Estimates for ideal, clean interfaces

- Cu3Au(111) in contact with HfN(001) (rock salt structure): estimated r²SCAN+rVV10 (remark: this method has passed no lab check, and failed one on pairs that react) work of separation 2.71 J/m²
- B2 TiTc(100) grown on cubic YH2(111): estimated r²SCAN+rVV10 work of separation 2.78 J/m²
- hexagonal PtSb(10-10) grown on monoclinic SrGa4O7(110): estimated r²SCAN+rVV10 (remark: this method failed a lab check: work of separation) work of separation 0.95 J/m²
- hexagonal Pd2Si(0001) grown on tetragonal MoSi2(101): estimated r²SCAN+rVV10 work of separation 3.22 J/m²
- monoclinic MoO2(100) grown on tetragonal RbAgO(110): estimated r²SCAN+rVV10 (remark: this method failed a lab check: work of separation) work of separation 1.13 J/m²
- Cmcm CrB(021) on P63mc BeO(11-20): estimated r²SCAN+rVV10 (remark: this method failed a lab check: work of separation) work of separation 1.55 J/m²
- kagome CoSn(0001) grown on cubic Ir(100): estimated r²SCAN+rVV10 work of separation 5.15 J/m²
- hexagonal BaAg5(0001) grown on trigonal Ti6O(0001): estimated r²SCAN+rVV10 work of separation 3.1 J/m²
- Ca(111) in contact with KTaO3(110) (cubic perovskite structure): estimated r²SCAN+rVV10 (remark: this method failed a lab check: a work of adhesion's change between two substrates) work of separation 1.42 J/m²
- Fm-3m LaSe(100) on F-43m InAs(100): estimated r²SCAN+rVV10 (remark: this method failed a lab check: work of separation) work of separation 1.37 J/m²
- tetragonal Ba3SiO5(112) grown on TiO2(101) (I41/amd): estimated r²SCAN+rVV10 work of separation 0.96 J/m²
- tetragonal Nb5Se4(110) grown on monoclinic LaVO4(010): estimated r²SCAN+rVV10 (remark: this method failed a lab check: work of separation) work of separation 1 J/m²
- cubic HfW2(111) grown on TiO2(101) (P42/mnm): estimated r²SCAN+rVV10 (remark: this method failed a lab check: work of separation) work of separation 3.51 J/m²
- monoclinic TiO(20-1) grown on hexagonal InGaO3(10-10): estimated r²SCAN+rVV10 (remark: this method failed a lab check: work of separation) work of separation 2.12 J/m²
- cubic LaPb3(111) grown on hexagonal MgB2(0001): estimated r²SCAN+rVV10 work of separation 2.45 J/m²
- cubic Nb3Ge(100) grown on cubic ThN(100): estimated r²SCAN+rVV10 work of separation 2.99 J/m²